{"formula": "orthorhombic Pt2Ag2FeYLi", "sg": "Cmcm", "xc": "ML-r2SCAN", "elastic stiffness C13 [GPa]": 85}
{"formula": "Ru2Ni7", "sg": "P-31m", "xc": "ML-r2SCAN", "elastic stiffness C13 [GPa]": 133}
{"formula": "monoclinic In3Te2Se2", "sg": "C2/m", "xc": "ML-r²SCAN+rVV10", "elastic stiffness C13 [GPa]": 27}
{"formula": "In6O", "sg": "P-31m", "xc": "ML-r2SCAN", "elastic stiffness C13 [GPa]": 32}
{"formula": "hexagonal ordered B2Se1.5S1.5", "sg": "P-62c", "xc": "ML-r2SCAN", "elastic stiffness C13 [GPa]": 3}
{"formula": "monoclinic Mo3TcY2Pr6", "sg": "Cm", "xc": "ML-r²SCAN+rVV10", "elastic stiffness C13 [GPa]": 32}
{"formula": "triclinic V8CaO16", "sg": "P-1", "xc": "ML-r²SCAN+U", "elastic stiffness C13 [GPa]": 111}
{"formula": "BaSc2Zn", "sg": "P4mm", "xc": "ML-r2SCAN", "elastic stiffness C13 [GPa]": 24}